Surrogate-model predictions

Fddd TiSi2(111) on Fm-3m Au(100); estimated r²SCAN+rVV10; work per unit area to separate the interface into two free surfaces: 2.4 J/m²
RbTmS₂(101̄4) on top of Li₃Sb(111); estimated r²SCAN+rVV10; work per unit area to separate the interface into two free surfaces: 0.83 J/m²
ZrTe₂(0001) on top of MgAg(110); estimated r²SCAN+rVV10; work per unit area to separate the interface into two free surfaces: 0.94 J/m²
Ni₂B(101) on top of TlSe(211); estimated r²SCAN+rVV10 (remark: this method failed a lab check: work of separation); work per unit area to separate the interface into two free surfaces: 2.07 J/m²
P4/mmm NbIr(101) on R-3 CaSnO3(10-14); estimated r²SCAN+rVV10 (remark: this method failed a lab check: work of separation); work per unit area to separate the interface into two free surfaces: 2.07 J/m²
Pb(001)/tugarinovite-type MoO₂(100); estimated r²SCAN+rVV10 (remark: this method has passed no lab check, and failed one on pairs that react); reversible work per unit area to separate the interface into two free surfaces: 0.66 J/m²
NiAl(110)/bixbyite-type Y₂O₃(110); estimated r²SCAN+rVV10 (remark: this method failed a lab check: a work of adhesion's change between two substrates); reversible work per unit area to separate the interface into two free surfaces: 1.29 J/m²
RuB₂(100) on top of CuBSe₂(103); estimated r²SCAN+rVV10 (remark: this method failed a lab check: work of separation); work per unit area to separate the interface into two free surfaces: 1.53 J/m²